Q: What does ML-r2SCAN give for NiPdPtGe in Fmmm?
A: The reflectance (dip in reflectance) is 55.9 %.